Surrogate-model predictions for possibly hypothetical materials (not simulated directly).

[ML-r2SCAN+rVV10] Sr5TeS4 (Cc, monoclinic), temperature: 300: mean lattice thermal conductivity with one isotope of each element at 300 K by the Boltzmann equation in r2SCAN = 3.05 W/(m K)